Bi2CaMnO6 [#15]
functional: ML-r2SCAN+U and PBEsol+U
ε_s: 38.4

a-Ge17Si67Te16
functional: an ML model of a learned potential
ρ_mass: 4.08 g/cc

NiSi2(110)/1L-SnSe
functional: ML-r2SCAN+rVV10 with HSE06 band edges
remark: this method failed a lab check
n-type SBH: 0.92 eV

Co(0001) on Ti-ended TiB2(0001) (aluminium diboride structure)
functional: ML-r2SCAN+rVV10
remark: this method failed a lab check
interfacial work of separation: 5.24 J/m2

amorphous 63SiO2–19.2Ta2O5–14.4La2O3–3.4Sc2O3 (mol%)
functional: an ML model of a learned potential
ρ_mass: 4.80 g/cc

film of crystalline VZrN2 on a-HfO2
functional: ML-r²SCAN
remark: a learned potential made the glass
unrelaxed W_ad: 2.11 J/m2

ScBiAu [#107]
functional: ML-r²SCAN
heat of formation: -0.56 eV atom⁻¹

amorphous 75.6ZnO–16.3Al2O3–8.1SnO2 (mol%)
functional: ML-r2SCAN+rVV10
remark: a learned potential made the glass
Young's modulus E: 106 GPa

Ce2BC [C2/m], (310) surface
functional: ML-r²SCAN
work function φ: 2.58 eV

Cu3AgB4Te2S6 [#5]
functional: ML-r2SCANh
remark: without LO-TO splitting
ω_max(Γ): 699 cm^-1

Ba2MgAs2 [#36], Ba-site Pr (Pr_Ba), defect formation energy minimized over growth conditions
functional: ML-r2SCAN+rVV10 with HSE06 band edges
remark: further charges may be stable
formation energy for E_F in the middle of the band gap: 0.04 eV

film of PdSb on CdTe(001)
functional: ML-r²SCAN
interfacial energy per unit area (γ_int): 0.64 J/m2

La4BaTe2S [#10]
functional: ML-HSE
estimated electronic band gap: 0.00 eV

Ca(001) on MgAl2O4(001) (spinel structure)
functional: ML-r2SCAN+rVV10
remark: this method failed a lab check
interfacial work of separation: 0.64 J/m2

bismuth (Bi) [#225], dilute Mn impurity
functional: ML-r²SCAN
solution energy relative to the elemental solute: 0.57 eV

amorphous As37Se57Te6
functional: ML-r²SCAN
remark: a learned potential made the glass
static relative permittivity ε_r: 12.4